Estimates, from a fitted model

-- ML-estimated second-order elastic constant C11 of Ni0.87Fe0.13 is 203 GPa
-- ML-estimated second-order elastic constant C11 of Co0.3Ni0.7 is 303 GPa
-- ML-estimated second-order elastic constant C11 of Fe₂.₈₉₀₆Be₀.₀₈₉₄O₄ is 254 GPa